Surrogate-model predictions for known or invented materials:

crystal  theory  remark  Schottky barrier height for electrons [eV]
film of VAu2 on GaAs(001)  ML-r2SCAN with HSE06 band edges  this method failed a lab check  0.73
film of Cu2As on SiGe(110)  ML-r2SCAN with HSE06 band edges  this method failed a lab check  0.70
film of Hf3Ge2 on c-BN(110)  ML-r2SCAN with HSE06 band edges  this method failed a lab check  3.08
film of Ni4B3 on CdSe(000-1)  ML-r2SCAN with HSE06 band edges  this method failed a lab check  0.06
film of Ti4P3 on SiGe(001)  ML-r2SCAN with HSE06 band edges  this method failed a lab check  0.59
film of Rh3Se8 on InP(001)  ML-r2SCAN with HSE06 band edges  this method failed a lab check  0.38
film of TiNi on Ga2AsSb(110)  ML-r2SCAN with HSE06 band edges  this method failed a lab check  -0.03
film of Nb3Ga2 on AlGaSb2(001)  ML-r2SCAN with HSE06 band edges  this method failed a lab check  0.57
film of ZrZn2 on 3C-SiC(110)  ML-r2SCAN with HSE06 band edges  this method failed a lab check  0.52
VRh3 on InP(001)  ML-r2SCAN with HSE06 band edges  this method failed a lab check  0.44
film of VGe2 on AlGaN2(0001)  ML-r2SCAN with HSE06 band edges  this method failed a lab check  1.90
film of Ca2In on ZnTe(001)  ML-r2SCAN with HSE06 band edges  this method failed a lab check  0.45
film of ZrAs on InGaP2(001)  ML-r2SCAN with HSE06 band edges  this method failed a lab check  0.78
film of YIr2 on diamond(111)  ML-r2SCAN with HSE06 band edges  this method failed a lab check  4.08
film of GdSi on H-terminated diamond(110)  ML-r2SCAN with HSE06 band edges  this method failed a lab check; 4f levels left out  4.02
AuZn on ZnO(000-1)  ML-r2SCAN with HSE06 band edges  this method failed a lab check  0.18